# A fitted model's guesses for real and hypothetical materials

Formula, Theory, Work per unit area to rigidly separate the interface [J m⁻²]
Cu(100)/ML ZrSe2, ML-r²SCAN+rVV10, 1.08
Cu(111)/ML PdSe2, ML-r²SCAN+rVV10, 1.87
graphite/ML BiOCl, ML-r²SCAN+rVV10, 0.25
PtTe/ML HfSe2, ML-r²SCAN+rVV10, 0.29
monolayer PtSe2 on ZrC(100), ML-r²SCAN+rVV10, 0.78
monolayer ZrS2 on ZrSiTe, ML-r²SCAN+rVV10, 0.26
ZrSiTe/ML SnSe2, ML-r²SCAN+rVV10, 0.26
Nb2CS2/ML TiS3, ML-r²SCAN+rVV10, 0.31
Pd(110)/ML ZrS2, ML-r²SCAN+rVV10, 1.80
monolayer BiOBr on ZrTe2, ML-r²SCAN+rVV10, 0.21
RuAl(110)/ML phosphorene, ML-r²SCAN+rVV10, 3.83
1T-TaS2/ML GeS, ML-r²SCAN+rVV10, 0.33
Sc(10-10)/ML HfSe2, ML-r²SCAN+rVV10, 2.23
TiSe2/ML MoSi2N4, ML-r²SCAN+rVV10, 0.29
NbSe2/ML WSSe (Se side down), ML-r²SCAN+rVV10, 0.32
PtTe/ML PtSe2, ML-r²SCAN+rVV10, 0.35
Ru(10-10)/ML HfSe2, ML-r²SCAN+rVV10, 1.51
Rh(111)/ML TiS3, ML-r²SCAN+rVV10, 2.44
NbS2/ML SnO, ML-r²SCAN+rVV10, 0.30
Ti3C2Cl2/ML MoTe2, ML-r²SCAN+rVV10, 0.26
AuAl2(111)/ML GaTe, ML-r²SCAN+rVV10, 0.44
Ru(11-20)/ML Bi2Te3, ML-r²SCAN+rVV10, 4.07
PdBi2/ML MoTe2, ML-r²SCAN+rVV10, 0.35